Output of a DFT surrogate for materials that may not exist

Y3Ge5Pd3Rh3 (P-6m2) | ML-r2SCAN | plasma energy ħω_p: 3.75 eV